Estimates, from a fitted model

For each compound: ML-estimated band gap [eV]; ML-estimated enthalpy of formation [eV/atom]; ML-estimated Debye temperature [K]; ML-estimated linear expansion coefficient [×10⁻⁶ K⁻¹]; ML-estimated bulk modulus B [GPa]
CaLu2Ta2O9 | 4.71, -3.5, 407, 9, 147
Tm2Te3 | 1.09, -1.5, 190, 12, 40.6
KPrCdTe3 (Cmcm, No. 63) | 1.78, -1.2, 149, 21, 21.3
LiIn1.95Al0.05CuSe4 (I-42d) | 1.48, -0.75, 226, 10, 45.4
Cu0.9K0.1P2 | 1.41, -0.22, 399, 11, 69
Mn2As1.9Ta0.1O7 | 3.47, -1.8, 420, 7.3, 96
Pr3OF5 | 2.08, -3.9, 310, 15, 88
K2HfI6 (Fm-3m, No. 225) | 2.53, -1.4, 112, 33, 12.3
Li4MgP2 | 2.11, -0.8, 549, 18, 38.4
Rb2OsCl4Br2 | 1.74, -1.3, 130, 34, 14.3
HfTl2Co3P6Se15 | 1.39, -0.39, 177, 14, 27.0
NaB3Sb2S10 (I41/a) | 2.47, -0.49, 234, 19, 20.2
SrIr4In1.4Al0.6Ge4 | 0.32, -0.56, 273, 9, 142
RbBaPSe4 | 2.81, -1.2, 155, 24, 18.4
ZnTe0.23S0.77 | 2.87, -0.9, 302, 7.6, 73
BaAl2SnSe6 | 2.28, -1.2, 207, 11, 31.4